Surrogate-model predictions for possibly hypothetical materials (not calculations)

ML-r2SCAN+rVV10 with HSE06 band edges run on Zr(0001)/BaSO4(001) finished: electron barrier = 2.69 eV
ML-r2SCAN+rVV10 with HSE06 band edges run on Hf(0001)/LiAlO2(100) finished: electron barrier = 1.78 eV
ML-r2SCAN+rVV10 with HSE06 band edges run on Mg(0001) on LaOCl(001) (matlockite structure) finished: electron barrier = 1.26 eV
ML-r2SCAN+rVV10 with HSE06 band edges run on Ni(001)/AlN(11−20) finished: electron barrier = 3.09 eV